# Properties predicted by machine learning (not calculations)

Calculations on CaZnBe<sub>6</sub>O<sub>8</sub> (space group No. 119) with ML-DFT-r2SCAN yield a bulk modulus B<sub>0</sub> of 190 GPa.